Estimated by a model fitted to DFT

ML-predicted HSE run on GaAs, Li-Na pair (Li_i–Na_i) finished: complex binding energy for (Li_i-Na_i)^{+2} formed from Li_i^{+1} + Na_i^{+1} (positive = bound) = -0.27 eV
ML-predicted HSE run on cubic diamond (C), Ge-Cu pair (Ge_C–Cu_i) finished: complex binding energy for Fermi level at the valence band maximum (positive = bound) = -0.01 eV
ML-estimated HSE run on alpha-quartz SiO2 (P3221), I-S pair (IO–SO) finished: complex binding energy for Fermi level in the middle of the gap (positive = bound) = 0.36 eV
ML-estimated HSE run on GaN, Zn-O pair (Zn_Ga–O_i) finished: complex binding energy for (Zn_Ga-O_i)^{0} formed from Zn_Ga^{-1} + O_i^{+1} (positive = bound) = 1.03 eV